Output of a DFT surrogate (not first-principles results).

Q: What does ML-r2SCAN+U give for GeVF₆ (Fm3̄m)?
A: The Debye temperature from the first moment of the phonon density of states is 585 K.

Q: What does ML-r2SCAN meta-GGA give for KPrCoO₃ (potassium praseodymium cobalt oxide) (C2/m)?
A: The Debye temperature from the first moment of the phonon density of states is 494 K.

Q: What does ML-r2SCAN+rVV10 give for Sr₂Ge₂As₅ (P2₁2₁2₁)?
A: The Debye temperature from the first moment of the phonon density of states is 281 K.

Q: What does ML-r2SCAN meta-GGA give for SrGa2O4 (Ama2)?
A: The Debye temperature from the first moment of the phonon density of states is 656 K.